Machine-learning estimates, not calculations

According to ML-HSE06, a complex of a Se atom occupying an O site and a F interstitial in monoclinic HfO2 (space group P21/c) has a binding energy (positive if they attract) (between neutral defects) of 1.42 eV.
According to ML-estimated HSE06, one O atom in an interstitial position immediately neighbouring Na at a site normally held by B in h-BN has a binding energy of the complex formed via Na_B(-2) + O_i(0) → Na_B–O_i(-2) of 1.8 eV.
At the ML-estimated HSE06 level, the Sb_Ga substitutional defect paired with a single S atom replacing N at nearest-neighbour distance in wurtzite GaN (space group P63mc) shows a binding energy of the pair in charge state +2 of -1 eV.
At the ML-HSE06 level, the first-neighbour pair formed by a vacant O site and interstitial Na in beta-Ga2O3 (space group C2/m) shows a E_B (neutral) of 0.16 eV.
At the ML-HSE06 level, Y on Al's site next to interstitial Li in wurtzite AlN shows a binding energy (positive if they attract) (Y_Al(0) + Li_i(+1) → Y_Al–Li_i(+1)) of 0.22 eV.
According to estimated HSE06, indium on the zirconium site next to a Be_i interstitial in monoclinic ZrO2 has a binding energy with pair and constituents neutral of 3.81 eV.
At the estimated HSE06 level, the Ag_Si-V_Si complex in zinc-blende SiGe (an ordered alloy) shows a binding energy of the neutral pair of 1.05 eV.
According to estimated HSE06, a nearest-neighbor pair of substitutional tin on the titanium sublattice and iron in place of one titanium atom in tetragonal SrTiO3 (space group I4/mcm) has a binding energy (positive if they attract) (between neutral defects) of -0.05 eV.